Predictions of a model fitted to DFT for possibly hypothetical materials.

| crystal | method | remark | electron barrier [eV] |
|---|---|---|---|
| monolayer MoSSe (Se side down) on a Sb(0001) electrode | ML-r2SCAN+rVV10 with HSE06 band edges | this method failed a lab check | 0.51 |